Rough figures, taken from calculations and perturbed at random

Compound & Space group & System & Method & Remark & Result \\
\hline
o-HfO2 & Pca21 & Sc at a Hf site beside a N atom occupying an O site & approximate HSE06 & - & binding energy, neutral complex from neutral partners 1.14 eV \\
wurtzite AlN & P63mc & complex of a B_Al substitution and a V_N vacancy & approximate HSE06 & B_Al–v_N can rearrange into a lower defect & binding energy in the neutral charge state 0.36 eV \\
hexagonal La2O3 & - & nearest-neighbour configuration of a vacant O site and a vacancy left by a missing O atom & approximate HSE06 & v_O–v_O(+4) may not be converged & stabilization energy of the pair in v_O(+2) + v_O(+2) → v_O–v_O(+4) -1.32 eV \\
c-BN & - & Be on B's site next to Si on B's site & approximate HSE06 & - & defect-pair binding energy for Be_B(-1) + Si_B(+1) → Be_B–Si_B(0) 0.77 eV \\
cuprite Cu2O & - & +1 state of Al(i) & approximate r2SCAN & The r2SCAN search in the smaller supercell gave a path whose top lies 0.6 eV above this path's highest saddle in that same cell; r2SCAN's barrier changed by +0.35 eV from the smaller supercell to the larger, so it may not be converged in the cell's size; In r2SCAN a form with the displaced host atom further from the guest, or the host further rearranged, lies up to 0.2 eV below the lowest compact form & rate-limiting migration barrier (in all three dimensions) 1.08 eV \\
4H-SiC & - & P-on-Si substitution immediately neighbouring substitutional S on the C site & approximate HSE06 & - & transition level for +3/+2 relative to the VBM 1.55 eV \\
c-In2O3 & - & Ga on In's site next to W on In's site & approximate HSE06 & - & binding energy of the neutral pair -0.13 eV \\
monoclinic ZrO2 & - & vacancy left by a missing O atom immediately neighbouring La on the Zr sublattice & approximate HSE06 & - & binding energy (attraction positive) for La_Zr(-1) + v_O(-1) → La_Zr–v_O(-2) 0.2 eV \\
wurtzite GaN & - & single Ga vacancy next to Mg substituting for Ga & approximate HSE06 & Mg_Ga–v_Ga can rearrange into a lower defect & -1/-2 ionization level above the VBM 1.4 eV \\
theta-Al2O3 & - & magnesium atom occupying an aluminum site next to interstitial hydrogen & approximate HSE06 & - & binding energy (positive if they attract) (between neutral defects) 5.82 eV \\
C & Fd-3m & complex of substitutional oxygen on the carbon sublattice and oxygen in place of one carbon atom & approximate HSE06 & - & thermodynamic charge transition level (+2/+1) from the valence band 1.89 eV \\
alpha-quartz SiO2 & - & nitrogen replacing an oxygen atom beside gallium replacing a silicon atom & approximate HSE06 & - & binding energy (positive if they attract) (Ga_Si(-1) + N_O(-1) → Ga_Si–N_O(-2)) -1.66 eV \\